Approximate values from a learned model for possibly hypothetical materials

* Y3As2 (space group Pnma): ML-r2SCAN meta-GGA (remark: without LO-TO splitting) highest zone-center phonon frequency 217 cm⁻¹
* CoGa2S4 (space group I-42m): ML-r2SCAN meta-GGA (remark: without LO-TO splitting) highest zone-center phonon frequency 370 cm⁻¹
* Cs$_2$PtC$_2$ (cesium platinum carbide) (space group P$\bar{3}$m1): ML-r2SCAN meta-GGA (remark: without LO-TO splitting) highest zone-center phonon frequency 1808 cm⁻¹
* calcium sulfate (CaSO$_4$) (space group P6$_4$22): ML-r2SCAN meta-GGA (remark: without LO-TO splitting) highest zone-center phonon frequency 1210 cm⁻¹
* Zr$_3$Pt$_4$Sb$_4$ (zirconium platinum antimonide) (space group Cccm): ML-r2SCAN meta-GGA (remark: without LO-TO splitting) highest zone-center phonon frequency 228 cm⁻¹
* K$_3$As$_4$OBr$_2$Cl$_4$F$_7$ (space group P1): ML-HSE06 hybrid DFT (remark: without LO-TO splitting) highest zone-center phonon frequency 803 cm⁻¹
* ErSb2P5O18 (space group I41/amd): ML-r2SCAN meta-GGA (remark: without LO-TO splitting) highest zone-center phonon frequency 1290 cm⁻¹
* TlLiMgF4 (space group P43212): ML-r2SCAN meta-GGA (remark: without LO-TO splitting) highest zone-center phonon frequency 546 cm⁻¹
* CuMg2O3 (space group P4/nmm): ML-r2SCAN meta-GGA (remark: without LO-TO splitting) highest zone-center phonon frequency 617 cm⁻¹
* C$_{26}$H$_{28}$CoN$_6$O$_8$ (space group P$\bar{1}$): ML-r2SCAN meta-GGA (remark: without LO-TO splitting) highest zone-center phonon frequency 3458 cm⁻¹
* CeBaIr$_2$Sb$_2$ (cerium barium iridium antimonide) (space group Pmn2$_1$): ML-r2SCAN meta-GGA (remark: without LO-TO splitting) highest zone-center phonon frequency 197 cm⁻¹
* ScMn4Cd (space group F-43m): ML-r2SCAN meta-GGA (remark: without LO-TO splitting) highest zone-center phonon frequency 284 cm⁻¹
* ZnCu$_3$Cd$_4$O$_{12}$ (zinc copper cadmium oxide) (space group Im$\bar{3}$): ML-r2SCAN+U (remark: without LO-TO splitting) highest zone-center phonon frequency 654 cm⁻¹
* TiSnO4 (space group I41/a): ML-r2SCAN meta-GGA (remark: without LO-TO splitting) highest zone-center phonon frequency 762 cm⁻¹
* CaMnCoF6 (space group C2/c): ML-r2SCAN+U (remark: without LO-TO splitting) highest zone-center phonon frequency 474 cm⁻¹
* Bi$_3$NbO$_7$ (bismuth niobium oxide) (space group P$\bar{1}$): ML-HSE06 hybrid DFT (remark: without LO-TO splitting) highest zone-center phonon frequency 835 cm⁻¹
* ZnSbF5 (space group P21/c): ML-r2SCAN meta-GGA (remark: without LO-TO splitting) highest zone-center phonon frequency 567 cm⁻¹
* Pt$_3$Te$_5$Se (space group P31m): ML-r2SCAN+rVV10 (remark: without LO-TO splitting) highest zone-center phonon frequency 191 cm⁻¹
* C9H10N4O4 (space group P-1): ML-HSE06 hybrid DFT (remark: without LO-TO splitting) highest zone-center phonon frequency 3323 cm⁻¹
* NaBa$_3$BiO$_6$ (sodium barium bismuth oxide) (space group R$\bar{3}$c): ML-r2SCAN meta-GGA (remark: without LO-TO splitting) highest zone-center phonon frequency 550 cm⁻¹
* MnSnO$_2$ (manganese tin oxide) (space group Pmmn): ML-r2SCAN+rVV10 (remark: without LO-TO splitting) highest zone-center phonon frequency 554 cm⁻¹
* Y$_3$GdTe$_4$I$_4$ (space group Cmm2): ML-r2SCAN meta-GGA (remark: without LO-TO splitting) highest zone-center phonon frequency 189 cm⁻¹
* VNa$_3$OS$_3$ (space group Cmc2$_1$): ML-r2SCAN+U (remark: without LO-TO splitting) highest zone-center phonon frequency 878 cm⁻¹
* C$_{12}$H$_{17}$NS$_2$ (space group P2$_1$): ML-r2SCAN meta-GGA (remark: without LO-TO splitting) highest zone-center phonon frequency 3228 cm⁻¹
* Sr-Cu compound SrCu$_2$ (space group P6/mmm): ML-r2SCAN meta-GGA (remark: without LO-TO splitting) highest zone-center phonon frequency 192 cm⁻¹
* LiNpO$_6$As (space group I4mm): ML-r2SCAN+rVV10 (remark: without LO-TO splitting) highest zone-center phonon frequency 969 cm⁻¹
* Sr-Ga compound SrGa (space group Pnma): ML-r2SCAN meta-GGA (remark: without LO-TO splitting) highest zone-center phonon frequency 182 cm⁻¹
* VMnNa$_2$GeOF$_7$ (space group P$\bar{1}$): ML-r2SCAN+U (remark: without LO-TO splitting) highest zone-center phonon frequency 681 cm⁻¹
* V$_4$LiO$_5$F$_7$ (space group P1): ML-r2SCAN+U (remark: without LO-TO splitting) highest zone-center phonon frequency 917 cm⁻¹
* Ba2AlSbTe5 (space group Pnma): ML-r2SCAN+rVV10 (remark: without LO-TO splitting) highest zone-center phonon frequency 342 cm⁻¹
* Ga$_3$Cr$_3$Si$_2$Se$_{13}$ (space group P1): ML-r2SCAN meta-GGA (remark: without LO-TO splitting) highest zone-center phonon frequency 446 cm⁻¹
* pyrochlore bismuth platinate: ML-r2SCAN meta-GGA (remark: without LO-TO splitting) highest zone-center phonon frequency 656 cm⁻¹